Estimates for ideal, clean interfaces

ML-r2SCAN+rVV10 gives Sc(0001) on top of SrSnO3(001) (remark: this method failed a lab check: a work of adhesion's change between two substrates) a reversible work per unit area to separate the interface into two free surfaces of 5.17 J/m2. ML-r2SCAN+rVV10 predicts that I4/mcm V5Si3(101) on I4/mmm HfH2(101) has a work per unit area to separate the interface into two free surfaces of 3.21 J/m2. ML-r2SCAN+rVV10 predicts that a ZnF2(100) [P4_2/mnm]/KMgF3(110) [Pm-3m] stack has a work per unit area to separate the interface into two free surfaces of 1.22 J/m2. ML-r2SCAN+rVV10 predicts that an YGe3(010) [Cmcm]/Cr2AlC(10-10) [P6_3/mmc] stack has a work per unit area to separate the interface into two free surfaces of 1.99 J/m2. ML-r2SCAN+rVV10 gives a Ti5Se4(110) [I4/m]/HfGeO4(001) [I4_1/a] stack (remark: this method failed a lab check: work of separation) a work per unit area to separate the interface into two free surfaces of 1.01 J/m2. ML-r2SCAN+rVV10 predicts that an AlTi4N3(0001) [P6_3/mmc]/MgS(100) [Fm-3m] stack (remark: this method failed a lab check: work of separation) has a work per unit area to separate the interface into two free surfaces of 1.91 J/m2. ML-r2SCAN+rVV10 gives a BaMoO4(101) [I4_1/a]/CuI(10-10) [P6_3mc] stack a work per unit area to separate the interface into two free surfaces of 0.37 J/m2. ML-r2SCAN+rVV10 predicts that a BaMg2As2(0001) [P-3m1]/RbDyS2(10-11) [R-3m] stack has a work per unit area to separate the interface into two free surfaces of 0.54 J/m2.